Ga2PdSr (space group R-3m) by ML-r²SCAN => absorptive part of the interband relative permittivity at 3 eV 5.56
GaPt2Ge (space group P21/m) by ML-r²SCAN => absorptive part of the interband relative permittivity at 3 eV 14.7
Al2Mg3Ge3 (space group P3m1) by ML-r²SCAN => absorptive part of the interband relative permittivity at 3 eV 32.6
Au3Ru4CuSc3MgHf4 (space group P-1) by ML-r²SCAN => absorptive part of the interband relative permittivity at 3 eV 15.4
AgTeS (space group C2/m) by ML-r²SCAN+rVV10 => absorptive part of the interband relative permittivity at 3 eV 7.60
CoVPtHf (space group F-43m) by ML-r²SCAN => absorptive part of the interband relative permittivity at 3 eV 17.0
Ti2Al4Cu4Si2Ag3 (space group C2/m) by ML-r²SCAN => absorptive part of the interband relative permittivity at 3 eV 17.0
Al2Ag5Ba (space group Immm) by ML-r²SCAN => absorptive part of the interband relative permittivity at 3 eV 3.94
Rh2FeMn (space group Fm-3m) by ML-r²SCAN => absorptive part of the interband relative permittivity at 3 eV 20.5
Ga3YMg (space group Cmcm) by ML-r²SCAN => absorptive part of the interband relative permittivity at 3 eV 17.6
Ga4NiB4Pd (space group P4/nbm) by ML-r²SCAN+rVV10 => absorptive part of the interband relative permittivity at 3 eV 16.1
Y10Mg5In2C3 (space group Cm) by ML-r²SCAN => absorptive part of the interband relative permittivity at 3 eV 9.3
Pt6Ni2Cu9BeTi6 (space group C2/m) by ML-r²SCAN => absorptive part of the interband relative permittivity at 3 eV 20.0
TiHfAsP (space group P-6m2) by ML-r²SCAN => absorptive part of the interband relative permittivity at 3 eV 13.4
Zn2Ca2Ge (space group Cmc21) by ML-r²SCAN => absorptive part of the interband relative permittivity at 3 eV 10.6
Mg8SiPd16Pb7 (space group I4/mmm) by ML-r²SCAN => absorptive part of the interband relative permittivity at 3 eV 10.0
Ga7Pd4Ca3 (space group C2/m) by ML-r²SCAN => absorptive part of the interband relative permittivity at 3 eV 7.9
NiNb2Se6 (space group C2/m) by ML-r²SCAN+rVV10 => absorptive part of the interband relative permittivity at 3 eV 10.1
BiLa4S3 (space group I4/mmm) by ML-r²SCAN+rVV10 => absorptive part of the interband relative permittivity at 3 eV 5.37
Y2PdPtCu2Ga2 (space group P-4m2) by ML-r²SCAN => absorptive part of the interband relative permittivity at 3 eV 8.4
CdAu (space group Pmma) by ML-r²SCAN => absorptive part of the interband relative permittivity at 3 eV 4.76
Al6AuPd5 (space group Cmmm) by ML-r²SCAN => absorptive part of the interband relative permittivity at 3 eV 11.1
V5W2P (space group I4/mcm) by ML-r²SCAN => absorptive part of the interband relative permittivity at 3 eV 21.8
RuNi8S8 (space group Fm-3m) by ML-r²SCAN => absorptive part of the interband relative permittivity at 3 eV 8.8
Au3Rh2Zr3 (space group P-62m) by ML-r²SCAN => absorptive part of the interband relative permittivity at 3 eV 16.2
Ni2SrP2 (space group I4/mmm) by ML-r²SCAN => absorptive part of the interband relative permittivity at 3 eV 5.42
GaFe4Ba2Si3 (space group P-4m2) by ML-r²SCAN => absorptive part of the interband relative permittivity at 3 eV 10.1
Ca7Tm3Al9Ge7Pt14 (space group R-3m) by ML-r²SCAN => absorptive part of the interband relative permittivity at 3 eV 10.4
ordered Cu7Sn0.5Si0.5 (space group Amm2) by ML-r²SCAN => absorptive part of the interband relative permittivity at 3 eV 8.8
Zn4RhPd4 (space group I4/mmm) by ML-r²SCAN => absorptive part of the interband relative permittivity at 3 eV 9.9
Ag3GaSr4 (space group Pmm2) by ML-r²SCAN => absorptive part of the interband relative permittivity at 3 eV 4.34
Y8Zr4S9 (space group P-1) by ML-r²SCAN+rVV10 => absorptive part of the interband relative permittivity at 3 eV 6.21